Machine-learning estimates, not calculations

| Formula | Symmetry | Case | Functional | Remark | Result |
|---|---|---|---|---|---|
| AlAs | F-43m | Zr migration by the interstitial mechanism, zinc-blende, charge +4 | ML-estimated DFT-r2SCAN | - | migration barrier 1.94 eV |
| tetragonal tin(II) oxide | P4/nmm | interstitial Pt diffusion, q=+1 | ML-estimated DFT-HSE06 | - | migration barrier 0.81 eV |
| 4H-carborundum | P6₃mc | complex formed by a Sb-for-C substitution and a S-for-C substitution (Sb_C–S_C) | estimated DFT-HSE06 | shallow levels aren't counted | trap level E_t − E_v (3+/2+) 2.14 eV |
| ZrSiO4 | I41/amd | In on Si's site next to interstitial F | ML-predicted DFT-HSE06 | shallow levels aren't counted | trap level E_t − E_v (1+/0) 0.36 eV |
| cuprite red copper oxide | Pn3̄m | interstitial Fe diffusion, q=+3 | ML-estimated DFT-HSE06 | - | migration barrier 0.69 eV |
| diamond cubic elemental silicon | Fd3̄m | complex formed by In on a lattice site and I on a lattice site (In_Si–I_Si) | ML-DFT-HSE06 | - | association energy (I_Si (q = +3) + In_Si (q = -1) -> (I_Si–In_Si) (q = +2), energy cost of separating the pair) 1.81 eV |
| HfZrO₄ (hafnium zirconate) | Pc | complex formed by the Zr vacancy and a La-for-Hf substitution (V_Zr–La_Hf), modeled as an ordered alloy | ML-predicted DFT-HSE06 | - | association energy (La_Hf (q = -1) + V_Zr (q = -1) -> (La_Hf–V_Zr) (q = -2), energy cost of separating the pair) 0.66 eV |
| zincite (zinc monoxide) | - | complex formed by an In-for-Zn substitution and a Ge-for-Zn substitution (In_Zn–Ge_Zn) | ML-DFT-HSE06 | - | association energy (neutral defects, energy cost of separating the pair) 0.07 eV |
| zinc-blende indium monophosphide | F4̄3m | complex formed by a Fe interstitial and a Mg-for-In substitution (Feᵢ–Mg_In) | surrogate DFT-HSE06 | shallow levels aren't counted | trap level E_t − E_v (1+/0) 0.57 eV |
| BN | F-43m | La on B's site next to Si on B's site | ML-predicted DFT-HSE06 | - | association energy (La_B (q = 0) + Si_B (q = +1) -> (La_B–Si_B) (q = +1), energy cost of separating the pair) 0.04 eV |
| bcc elemental tantalum | Im3̄m | vacancy-mediated Ga diffusion on the Ta sublattice | ML-predicted DFT-r2SCAN | - | migration barrier 1 eV |
| Y3Al5O12 | Ia-3d | Ge migration by the interstitial mechanism, garnet, charge 0 | estimated DFT-HSE06 | - | migration barrier 0.6 eV |
| rhombohedral perovskite lanthanum aluminium oxide | - | complex formed by a Cl interstitial and a Be-for-Al substitution (Clᵢ–Be_Al) | ML-DFT-HSE06 | shallow levels aren't counted | trap depth E_c − E_t (1-/2-) 1.79 eV |
| wurtzite gallium mononitride | - | complex formed by a Si-for-Ga substitution and an As-for-Ga substitution (Si_Ga–As_Ga) | surrogate DFT-HSE06 | - | association energy (neutral defects, energy cost of separating the pair) 0.24 eV |
| CuAu-I ordered InGaAs₂ | - | indium–gallium divacancy (V_In–V_Ga), modeled as an ordered alloy | surrogate DFT-HSE06 | - | association energy (neutral defects, energy cost of separating the pair) 1.31 eV |
| rutile tin(IV) oxide | P4₂/mnm | complex formed by a Mn interstitial and a Zn-for-Sn substitution (Mnᵢ–Zn_Sn) | ML-DFT-HSE06 | shallow levels aren't counted | trap level E_t − E_v (2+/1+) 1.18 eV |
| rock-salt magnesium monoxide | - | complex formed by a Li-for-Mg substitution and a Fe-for-Mg substitution (Li_Mg–Fe_Mg) | estimated DFT-HSE06 | shallow levels aren't counted | trap level E_t − E_v (1+/0) 1.02 eV |
| A-type lanthanum sesquioxide | - | complex formed by a Na-for-La substitution and a N-for-O substitution (Na_La–N_O) | ML-estimated DFT-HSE06 | - | association energy (N_O (q = +5) + Na_La (q = -2) -> (N_O–Na_La) (q = +3), energy cost of separating the pair) 2.61 eV |
| monoclinic HfO2 | P21/c | interstitial Co next to interstitial F | ML-estimated DFT-HSE06 | - | association energy (Coᵢ (q = +3) + Fᵢ (q = -1) -> (Coᵢ–Fᵢ) (q = +2), energy cost of separating the pair) 1.16 eV |
| zinc-blende gallium monoarsenide | - | complex formed by an O interstitial and an I-for-As substitution (Oᵢ–I_As) | surrogate DFT-HSE06 | - | association energy (I_As (q = +2) + Oᵢ (q = 0) -> (I_As–Oᵢ) (q = +2), energy cost of separating the pair) 0.05 eV |
| monoclinic zirconium(IV) oxide | - | complex formed by a Hf-for-Zr substitution and a Ba-for-Zr substitution (Hf_Zr–Ba_Zr) | ML-predicted DFT-HSE06 | - | association energy (neutral defects, energy cost of separating the pair) 0.04 eV |
| alpha-quartz silicon(IV) oxide | - | complex formed by a Li-for-Si substitution and an Al-for-Si substitution (Li_Si–Al_Si) | surrogate DFT-HSE06 | shallow levels aren't counted | trap level E_t − E_v (2-/3-) 4.65 eV |
| wurtzite aluminium nitride | P6₃mc | complex formed by a Cl interstitial and a Ge-for-Al substitution (Clᵢ–Ge_Al) | ML-estimated DFT-HSE06 | shallow levels aren't counted | trap level E_t − E_v (0/2-) 4.92 eV |
| rock-salt titanium(III) nitride | Fm3̄m | vacancy-mediated Pt diffusion on the N sublattice | ML-DFT-r2SCAN | - | migration barrier 3.64 eV |
| zinc-blende ZnS | F4̄3m | interstitial Si diffusion, q=0 | surrogate DFT-r2SCAN | - | migration barrier 0.8 eV |
| monoclinic gallium sesquioxide | - | complex formed by a Si-for-Ga substitution and an As-for-O substitution (Si_Ga–As_O) | ML-estimated DFT-HSE06 | - | association energy (As_O (q = +1) + Si_Ga (q = +1) -> (As_O–Si_Ga) (q = +2), energy cost of separating the pair) -0.48 eV |
| HfSiO₄ (hafnium(IV) silicate) | I4₁/amd | complex formed by a Cd-for-Hf substitution and a Ba-for-Hf substitution (Cd_Hf–Ba_Hf) | ML-DFT-HSE06 | - | association energy (Ba_Hf (q = 0) + Cd_Hf (q = 0) -> (Ba_Hf–Cd_Hf) (q = 0), energy cost of separating the pair) 0.9 eV |
| α-aluminum(III) oxide | - | complex formed by a Ta-for-Al substitution and a Sn-for-Al substitution (Ta_Al–Sn_Al) | surrogate DFT-HSE06 | - | association energy (neutral defects, energy cost of separating the pair) 1.81 eV |
| zinc-blende cadmium(II) telluride | F4̄3m | interstitial He diffusion, q=0 | ML-estimated DFT-r2SCAN | - | migration barrier 0.59 eV |
| rutile titanium(IV) oxide | P4₂/mnm | interstitial H diffusion, q=-1 | ML-estimated DFT-HSE06 | - | migration barrier 0.94 eV |
| rutile germanium(IV) oxide | - | complex formed by a Fe-for-Ge substitution and a Ca-for-Ge substitution (Fe_Ge–Ca_Ge) | estimated DFT-HSE06 | shallow levels aren't counted | trap level E_t − E_v (1+/0) 0.57 eV |
| diamond (carbon) | - | complex formed by interstitial C and Pd on a lattice site (Cᵢ–Pd_C) | estimated DFT-HSE06 | - | association energy (Pd_C (q = +1) + Cᵢ (q = +1) -> (Pd_C–Cᵢ) (q = +2), energy cost of separating the pair) 3.63 eV |